Estimates, from a fitted model

For each compound: ML-estimated average atomic volume [Å³]; ML-estimated volume modulus [GPa]
CoH$_{5}$CClO$_{5}$ 10.01 32.7
Ge2NiO6Sr 12.51 109
Rb$_{3}$EuIn$_{3}$I$_{13}$Br 44.4 10.6
thallium mercury oxide Tl$_{2}$Hg$_{2}$O 24.2 23.6
Na$_{0.02}$Tl$_{1.98}$SiF$_{6}$ 17.22 19.6
Rb4Sm6Sb2WO19 15.83 107
intermetallic In$_{4}$Bi$_{3}$ (I$\bar{4}$3d, cubic) 29.7 40.5
barium lanthanum titanium bromide Ba$_{2}$La$_{2}$TiBr$_{10}$ 32.3 24.4
CaCu$_{2}$B$_{2}$O$_{6}$ 11.34 76
intermetallic LaNi 22.9 53
CsAs$_{2}$PN$_{9}$ 15.86 36.6
intermetallic CrMn$_{3}$ 12.45 122
intermetallic TbAlAg$_{2}$ 19.56 86
Y3GaNiO7 12.42 161
K$_{2.76}$Rb$_{0.24}$NaMnCl$_{6}$ 26.9 22.0
Sm6TeO12 14.32 158